Estimates, from a fitted model

# ML-estimated total thermal conductivity [W/(m K)]; ML-estimated average volume per atom [Å³]; ML-estimated melting temperature [K]
Ca5Ga2Sb6, 1.38 28.9 1300
Fe2.84Ti0.056Ba0.024O4, 6.8 10.34 1700
BaAg2PtSe4, 0.466 25.3 1100
MgGeN2Ga0.003Yb0.017O0.03 (Pna21), 21.2 11.80 1900
EuNb2S5, 2.14 20.6 1700
Sc0.8Gd1.2Si2S7, 1.29 21.9 1400
NaMn0.9V0.1F4, 2.03 13.00 890
K2LuYF8 (I41/a), 2.75 15.21 1200